Rough figures, taken from calculations and perturbed at random

approximate HSE06 gives Pd migration by the interstitial mechanism in Y2O3 (Ia-3) (bixbyite, charge 0) an E<sub>mig</sub> for 3D diffusion of 0.51 eV.